Machine-learning estimates, not calculations

Crystal, Symmetry, System, Functional, Remark, Result
ordered Hf₀.₅Zr₀.₅O₂, Pc, "nearest-neighbor Te_O–P_O pair, an ordered alloy", estimated hybrid DFT (HSE06), shallow levels aren't counted, ε(3-/-) − E_v 5.33 eV
2H-MoS₂, -, nearest-neighbor Fe_Mo–Cl_S pair, ML-estimated hybrid DFT (HSE06), shallow levels aren't counted, ε(0/+) − E_v 0.86 eV
α-Al₂O₃, -, nearest-neighbor Be_Al–Be_Al pair, ML-hybrid DFT (HSE06), shallow levels aren't counted, ε(+/2+) − E_v 0.52 eV
rhombohedral perovskite AlLaO₃, -, nearest-neighbor V_Al–V_Al pair, ML-estimated hybrid DFT (HSE06), shallow levels aren't counted, ε(6-/4-) − E_v 1.74 eV
β-Si₃N₄, -, nearest-neighbor Mg_Si–Be_Si pair, estimated hybrid DFT (HSE06), shallow levels aren't counted, ε(3-/2-) − E_v 2.18 eV
4H-SiC, P63mc, Sn on Si's site next to interstitial N, ML-predicted hybrid DFT (HSE06), shallow levels aren't counted, ε(-/0) − E_v 1.88 eV
cubic In₂O₃, -, nearest-neighbor Cuᵢ–Cᵢ pair, estimated hybrid DFT (HSE06), shallow levels aren't counted, ε(3+/5+) − E_v 1.31 eV
zinc-blende ZnS, F-43m, nearest-neighbor P_Zn–Lu_Zn pair, surrogate hybrid DFT (HSE06), shallow levels aren't counted, ε(0/2+) − E_v 1.82 eV